Rough figures, taken from calculations and perturbed at random

With approximate DFT-HSE06, we obtain for a nearest-neighbor Mg_Hf–Si_Hf pair in monoclinic HfO2 (P21/c, no. 14) (remark: some electrons of Mg_Hf–Si_Hf(-3) may be the host's own; some electrons of Mg_Hf–Si_Hf(-4) may be the host's own; Mg_Hf–Si_Hf(-4) may not be converged) a (4−/3−) charge transition level above the VBM of 5.66 eV.